Estimates, from a fitted model

Yes — the room-temperature ML-estimated incompressibility of LaP2BiO8 is 85 GPa.
Yes — the room-temperature ML-estimated thermal conductivity λ of As2CuEu is 0.096 W/(cm K).
Yes — the room-temperature ML-estimated electrical resistivity of Gd2HoNi5B4C4 is 74 microhm-centimetres.
Yes — the room-temperature ML-estimated incompressibility of KRu2O6 is 91 GPa.
Yes — the room-temperature ML-estimated static dielectric constant of CsH4ClO2 is 5.6.
Yes — the room-temperature ML-estimated bandgap of Cs3V2AsS11 is 2.02 eV.
Yes — the room-temperature ML-estimated incompressibility of Mn2GeC [P63/mmc] is 177 GPa.
Yes — the room-temperature ML-estimated formation energy of LaNi2H7 is -0.29 eV atom⁻¹.
Yes — the room-temperature ML-estimated bandgap of Sr2SmNbO6 is 3.89 eV.
Yes — the room-temperature ML-estimated highest Γ-point phonon frequency of YbSi6 is 462 cm⁻¹.
Yes — the room-temperature ML-estimated bandgap of HfBeN2 is 2.03 eV.
Yes — the room-temperature ML-estimated Debye temperature of MnCd2Al2 is 224 K.
Yes — the room-temperature ML-estimated bandgap of TeN2 is 2.26 eV.
Yes — the room-temperature ML-estimated bandgap of In2CuAgTe4 is 0.82 eV.
Yes — the room-temperature ML-estimated modulus of rigidity of Zn2Si is 41.3 GPa.
Yes — the room-temperature ML-estimated formation energy of Ca6Co23 is -0.10 eV atom⁻¹.